Surrogate-model predictions

Q: What does estimated r2SCAN+rVV10 give for a TiGa<sub>3</sub>(112)/AlN(11-20) junction (remark: this method failed a lab check: work of separation)?
A: The interface separation energy is 2.14 J m-2.

Q: What does estimated r2SCAN+rVV10 give for a Rb<sub>2</sub>HgO<sub>2</sub>(101)/RbErS<sub>2</sub>(10-11) junction?
A: The interface separation energy is 0.67 J m-2.

Task: estimate the estimated r2SCAN+rVV10 result for an Ag(100)/SrHg(110) junction.
Answer: interface separation energy 1.67 J m-2

Q: What does estimated r2SCAN+rVV10 give for an ilmenite-type CaSnO<sub>3</sub>(01-12)/AlGaN<sub>2</sub>(010) [wurtzite (10-10)] junction?
A: The interface separation energy is 1.31 J m-2.

Q: What does estimated r2SCAN+rVV10 give for P-4m2 InGaSb2(100) [zincblende (110)] on P63/mmc GaS(0001)?
A: The interface separation energy is 0.19 J m-2.

Q: What does estimated r2SCAN+rVV10 give for a Rh(111)/KCl(100) junction (remark: this method failed a lab check: work of separation)?
A: The interface separation energy is 0.52 J m-2.

Q: What does estimated r2SCAN+rVV10 give for a Pt<sub>2</sub>B(10-10)/BaAg<sub>5</sub>(0001) junction?
A: The interface separation energy is 2.52 J m-2.

Q: What does estimated r2SCAN+rVV10 give for a Nb<sub>2</sub>C(100)/NdTe(100) junction?
A: The interface separation energy is 2.01 J m-2.

Q: What does estimated r2SCAN+rVV10 give for an InGaO<sub>3</sub>(0001)/CuScO<sub>2</sub>(10-10) junction?
A: The interface separation energy is 1.71 J m-2.

Task: estimate the estimated r2SCAN+rVV10 result for a NbSb<sub>2</sub>(20-1)/Sr<sub>3</sub>As<sub>4</sub>(010) junction (remark: this method failed a lab check: work of separation).
Answer: interface separation energy 0.88 J m-2

Q: What does estimated r2SCAN+rVV10 give for a SrHg(110)/CdTe(100) junction (remark: this method failed a lab check: work of separation)?
A: The interface separation energy is 1.02 J m-2.

Task: estimate the estimated r2SCAN+rVV10 result for a Ni(110)/Pd<sub>3</sub>Sn(111) junction.
Answer: interface separation energy 3.49 J m-2